Predictions of a model fitted to DFT (not first-principles results):

We ran an ML model of a dielectric-dependent hybrid with spin–orbit coupling on Ca0.5Pb0.5Hf0.5Ti0.5O3/Ba0.5Sr0.5TiO3 on KTaO3(001) (remark: this method failed a lab check) and found that its electron barrier from the first layer into the second is -0.86 eV.
We ran an ML model of a dielectric-dependent hybrid with spin–orbit coupling on β-Al0.5Ga1.5O3/β-AlIn0.5Ga0.5O3 on β-In0.5Ga1.5O3(−201) (remark: this method failed a lab check) and found that its electron barrier from the first layer into the second is 0.16 eV.
When β-Al1.25Ga0.75O3/β-Al1.5In0.5O3 on β-Al1.5In0.5O3(−201) is calculated with an ML model of a dielectric-dependent hybrid with spin–orbit coupling (remark: this method failed a lab check), the electron barrier from the first layer into the second is 0.01 eV.
When KTaO3/Ca0.5Ba0.5TiO3 (substrate: BaZr0.75Ti0.25O3(001)) is calculated with an ML model of a dielectric-dependent hybrid with spin–orbit coupling (remark: this method failed a lab check), the electron barrier from the first layer into the second is -0.20 eV.
We ran an ML model of a dielectric-dependent hybrid with spin–orbit coupling on β-Ga1.75Al0.25O3/β-Al0.75In0.5Ga0.75O3 (substrate: β-Al0.5In0.25Ga1.25O3(001)) (remark: this method failed a lab check) and found that its electron barrier from the first layer into the second is -0.09 eV.
We ran an ML model of a dielectric-dependent hybrid with spin–orbit coupling on KSb0.5Ta0.5O3/LaIn0.5Al0.5O3 (substrate: NaNbO3(001)) (remark: this method failed a lab check) and found that its electron barrier from the first layer into the second is 1.45 eV.
We ran an ML model of a dielectric-dependent hybrid with spin–orbit coupling on Pb0.5Sr0.5ZrO3/SrTi0.25Hf0.75O3 (substrate: PbSnO3(001)) (remark: this method failed a lab check) and found that its electron barrier from the first layer into the second is -0.50 eV.
When Ca0.5Sr0.5SnO3/Na0.5K0.5TaO3 (substrate: SrTiO3(001)) is calculated with an ML model of a dielectric-dependent hybrid with spin–orbit coupling (remark: this method failed a lab check), the electron barrier from the first layer into the second is -0.55 eV.
We ran an ML model of a dielectric-dependent hybrid with spin–orbit coupling on β-AlGaO3/β-Al0.75In0.25GaO3 on β-Al0.25Ga1.75O3(001) (remark: this method failed a lab check) and found that its electron barrier from the first layer into the second is -0.50 eV.
We ran an ML model of a dielectric-dependent hybrid with spin–orbit coupling on CaSnO3/BiYO3 (substrate: BaTiO3(001)) (remark: this method failed a lab check) and found that its electron barrier from the first layer into the second is 0.78 eV.
We ran an ML model of a dielectric-dependent hybrid with spin–orbit coupling on K0.5Ag0.5TaO3/LaAl0.25Lu0.75O3 on CaTiO3(001) (remark: this method failed a lab check) and found that its electron barrier from the first layer into the second is 3.18 eV.
We ran an ML model of a dielectric-dependent hybrid with spin–orbit coupling on Y0.5Bi0.5Ga0.25Lu0.75O3/LaScO3 (substrate: K0.5Na0.5NbO3(001)) (remark: this method failed a lab check) and found that its electron barrier from the first layer into the second is 1.00 eV.
When β-Al1.25In0.25Ga0.5O3/β-Al0.25In0.5Ga1.25O3 (substrate: β-Al1.25Ga0.75O3(001)) is calculated with an ML model of a dielectric-dependent hybrid with spin–orbit coupling (remark: this method failed a lab check), the electron barrier from the first layer into the second is -0.95 eV.
We ran an ML model of a dielectric-dependent hybrid with spin–orbit coupling on Ca0.5Pb0.5HfO3/PbHfO3 on LaAl0.5Ga0.5O3(001) (remark: this method failed a lab check) and found that its electron barrier from the first layer into the second is -1.43 eV.
We ran an ML model of a dielectric-dependent hybrid with spin–orbit coupling on β-Al1.5In0.5O3/β-Al0.75In0.25GaO3 on β-Al1.25Ga0.75O3(001) (remark: this method failed a lab check) and found that its electron barrier from the first layer into the second is -0.32 eV.
We ran an ML model of a dielectric-dependent hybrid with spin–orbit coupling on β-Ga0.75Al1.25O3/β-Ga1.5Al0.5O3 (substrate: β-AlIn0.25Ga0.75O3(001)) (remark: this method failed a lab check) and found that its electron barrier from the first layer into the second is -0.75 eV.
When β-AlGa0.5In0.5O3/β-Ga1.75In0.25O3 (substrate: β-Ga2O3(010)) is calculated with an ML model of a dielectric-dependent hybrid with spin–orbit coupling (remark: this method failed a lab check), the electron barrier from the first layer into the second is -0.27 eV.
When LaLu0.75Y0.25O3/BiSc0.25Lu0.75O3 on PrScO3(001) is calculated with an ML model of a dielectric-dependent hybrid with spin–orbit coupling (remark: this method failed a lab check), the electron barrier from the first layer into the second is -2.46 eV.
When β-Al0.5In0.25Ga1.25O3/β-AlIn0.5Ga0.5O3 on β-Al0.25Ga1.75O3(010) is calculated with an ML model of a dielectric-dependent hybrid with spin–orbit coupling (remark: this method failed a lab check), the electron barrier from the first layer into the second is -0.21 eV.
When β-Ga1.25Al0.75O3/β-Al1.5In0.25Ga0.25O3 (substrate: β-Al1.5In0.5O3(010)) is calculated with an ML model of a dielectric-dependent hybrid with spin–orbit coupling (remark: this method failed a lab check), the electron barrier from the first layer into the second is 0.18 eV.
When β-Al0.25In0.5Ga1.25O3/β-Al0.75Ga1.25O3 on β-Al1.25In0.5Ga0.25O3(001) is calculated with an ML model of a dielectric-dependent hybrid with spin–orbit coupling (remark: this method failed a lab check), the electron barrier from the first layer into the second is 0.77 eV.
We ran an ML model of a dielectric-dependent hybrid with spin–orbit coupling on SrSnO3/SrTi0.75Hf0.25O3 (substrate: BaTi0.75Ge0.25O3(001)) (remark: this method failed a lab check) and found that its electron barrier from the first layer into the second is -0.04 eV.
We ran an ML model of a dielectric-dependent hybrid with spin–orbit coupling on SrGeO3/LaAlO3 on SrTi0.25Ge0.75O3(001) (remark: this method failed a lab check) and found that its electron barrier from the first layer into the second is 3.20 eV.
When SrZrO3/SrTi0.5Sn0.5O3 (substrate: KTaO3(001)) is calculated with an ML model of a dielectric-dependent hybrid with spin–orbit coupling (remark: this method failed a lab check), the electron barrier from the first layer into the second is -0.50 eV.
We ran an ML model of a dielectric-dependent hybrid with spin–orbit coupling on LaY0.75Al0.25O3/BaSn0.5Zr0.5O3 (substrate: BaHf0.5Sn0.5O3(001)) (remark: this method failed a lab check) and found that its electron barrier from the first layer into the second is -0.53 eV.
We ran an ML model of a dielectric-dependent hybrid with spin–orbit coupling on Ba0.5Sr0.5ZrO3/PbZrO3 on K0.5Ag0.5Nb0.75Sb0.25O3(001) (remark: this method failed a lab check) and found that its electron barrier from the first layer into the second is -0.98 eV.
We ran an ML model of a dielectric-dependent hybrid with spin–orbit coupling on SrZr0.25Hf0.75O3/BaZr0.5Sn0.5O3 on SrZrO3(001) (remark: this method failed a lab check) and found that its electron barrier from the first layer into the second is 0.37 eV.
When β-Al0.25In0.5Ga1.25O3/β-Al1.5In0.25Ga0.25O3 (substrate: β-Ga2O3(001)) is calculated with an ML model of a dielectric-dependent hybrid with spin–orbit coupling (remark: this method failed a lab check), the electron barrier from the first layer into the second is 1.06 eV.
When BaGe0.5Ti0.5O3/BiY0.5Al0.5O3 (substrate: CaZrO3(001)) is calculated with an ML model of a dielectric-dependent hybrid with spin–orbit coupling (remark: this method failed a lab check), the electron barrier from the first layer into the second is -0.05 eV.
We ran an ML model of a dielectric-dependent hybrid with spin–orbit coupling on Bi0.5La0.5AlO3/LaLu0.25Al0.75O3 (substrate: KTa0.75Nb0.25O3(001)) (remark: this method failed a lab check) and found that its electron barrier from the first layer into the second is 1.84 eV.
When CaSnO3/PbHf0.5Zr0.5O3 (substrate: CaZr0.5Ge0.5O3(001)) is calculated with an ML model of a dielectric-dependent hybrid with spin–orbit coupling (remark: this method failed a lab check), the electron barrier from the first layer into the second is -0.48 eV.
We ran an ML model of a dielectric-dependent hybrid with spin–orbit coupling on Ca0.5Pb0.5GeO3/NaSbO3 on NaTa0.25Sb0.75O3(001) (remark: this method failed a lab check) and found that its electron barrier from the first layer into the second is 0.13 eV.